InBi3Te6 [Cmc21] / ML-r2SCAN+rVV10 / effective mass of a hole (m*_h) 0.59 m_0
Pt4Cu3Al2 [P-3m1] / ML-r2SCAN (remark: without LO-TO splitting) / highest phonon wavenumber at q = 0 (without LO–TO splitting) 314 cm⁻¹
BiIn3Mg2Br8Cl6 [C2/c] / ML-r2SCAN+rVV10 / estimated bandgap 2.47 eV
stack with a mixed oxide of lithium (50%) and vanadium (50%) between amorphous SiO2 and amorphous HfO2 / ML-r2SCAN (remark: a learned potential made the glass; this method failed a lab check; the HfO2 is largely crystalline) / ΔV_T -0.723 V
Sc2ZrHf3Ho6S20 [Pnma] / ML-r2SCAN / m_e* 1.12 m_0
Zn2TeS [R3m], (11-20) surface / ML-r2SCAN+rVV10 / ionization potential (IP) 5.44 eV
Sn3TiO8 [P-421m] / ML-r2SCAN / shear modulus G 102 GPa
Mo17MnSe36 [Amm2] / ML-r2SCAN+rVV10 / K_0 49.7 GPa